Estimates, from a fitted model

# ML-estimated thermal conductivity [W/m·K]; ML-estimated Debye temperature [K]
Rb2Tl8Se13, 0.36, 127
Ba1 Ge1 Se4 Tl2, 0.45, 148
Ca6Y2Ti4S17, 0.9, 358
Ba1 Cu1 Sb1, 2.6, 250
CuCr1.41Sn0.59S4, 1.4, 315
Ba3 Ga1 Sb3, 0.9, 182
P4 Sn3 Zr1, 15, 297
Ti0.02Nb0.98N1.06, 46, 459
Ge2 S7 Yb2 [C2/m], 1.8, 253
CaCo2HgGeAs4, 3.5, 272
La0.9Ho0.1Cu1.25As2, 7.8, 285
Cl2 Cu1 S1 Tl1, 0.53, 170
EuCu1.82P0.5Sb1.5, 10, 217
Fe5 O12 Yb3, 5.2, 477
Ba2.44La0.001F0.56, 5.2, 116
Ba1 Cs1 S3 Tl1, 0.59, 152
RbCr1.5Sn0.5S4 [Fd-3m], 1.2, 259
Bi2 K2 Sb2 Se7, 0.54, 165
ZnSnP0.66As1.34, 2.9, 301
Br1 Ga6 H5 Te1, 2.1, 207
Sc1.5Yb0.5Si2O7, 5.2, 612
RbSr0.97Ca0.03F3, 2.0, 291
CrCuS1.96Se0.04 [R3m], 1.0, 267
N2 O8 S1, 2.4, 241